Surrogate-model predictions for real and hypothetical materials

Within ML-HSE06 hybrid DFT, CsRbSSe2Sn in C2/m, #12 is found to have an estimated E_g (direct) of 3.0 eV. Ba2BeCsGa2Se10 in Cc, #9 was studied in ML-HSE06 hybrid DFT, where its estimated E_g (direct) equals 2.2 eV. CuFFeO5U in Pna21, #33 was studied in ML-r2SCAN+U, where its estimated E_g (direct) equals 1.7 eV. Within ML-HSE06 hybrid DFT, BaS2Zn in R-3m, #166 is found to have an estimated E_g (direct) of 3.3 eV.